# Estimates from a network trained on simulations for known or invented materials (not calculations)

With ML-HSE06 + SOC, we obtain for the germanium/aluminum phosphide interface on a (110) AlAs0.875P0.125 substrate (remark: this method failed a lab check) an electron barrier from the first layer into the second of -0.3 eV.
Calculations on tetragonal AlAgCuF6 (P42nm, #102) with ML-HSE06 yield an electronic permittivity of 2.4.